Estimated by a model fitted to DFT

1. litharge-type SnO, copper at a tin site next to substitutional sulfur on the oxygen sublattice: ML-estimated HSE06 defect-pair binding energy for Cu_Sn(-1) + S_O(0) → Cu_Sn–S_O(-1) 0.38 eV
2. hexagonal La2O3, As_i carrying total charge +5: estimated HSE06 diffusion barrier 1.87 eV
3. C in Fd-3m, migration of interstitial Fe, diamond-cubic, charge +1: ML-predicted HSE06 migration enthalpy 1.34 eV
4. wurtzite AlN, Se replacing a N atom beside Sc replacing an Al atom: ML-estimated HSE06 (remark: shallow levels aren't counted) +1/0 ionization level above the VBM 4.93 eV
5. rutile TiO2, nearest-neighbour configuration of F at a site normally held by O and interstitial Li: ML-estimated HSE06 E_B (neutral) -0.08 eV
6. SiC in P63mc, +3 state of the interstitial Cl atom, 4H: ML-estimated r2SCAN rate-limiting migration barrier 2.24 eV
7. monoclinic HfO2 in P21/c, O atom at an interstitial site beside Se replacing an O atom: ML-predicted HSE06 (remark: shallow levels aren't counted) E_C − ε(+2/0) 3.29 eV
8. zinc-blende GaAs, nearest-neighbor pair of a Li interstitial and an O atom occupying an As site: ML-predicted HSE06 binding energy (attraction positive) for O_As(-1) + Li_i(+1) → O_As–Li_i(0) 0.89 eV
9. BN in F-43m, substitutional Ca on the B site in the first coordination shell of an interstitial Na atom: ML-predicted HSE06 (remark: shallow levels aren't counted) +1/0 thermodynamic level (from VBM) 0.63 eV
10. monoclinic Ga2O3, aluminum in place of one gallium atom next to tantalum replacing a gallium atom: surrogate HSE06 binding energy (positive if they attract) (Al_Ga(0) + Ta_Ga(0) → Al_Ga–Ta_Ga(0)) 0.02 eV
11. alpha-quartz SiO2 in P3221, complex of gallium at a silicon site and rhenium on the silicon site: ML-estimated HSE06 (remark: shallow levels aren't counted) transition level below conduction band (-1/-2) 0.57 eV
12. Si-I, Se on Si's site next to interstitial Cu: ML-HSE06 (remark: shallow levels aren't counted) ε(+2/+1) referenced to the valence band edge 0.11 eV